Output of a DFT surrogate for real and hypothetical materials (not simulated directly):

Cr2FeMo2S8 [I4], (130) surface / an ML model of the study of adsorption in HSE06+D4 (starting from r2SCAN's structures) / ΔE$_{ads}$ of O (HSE06-D4) 0.7 eV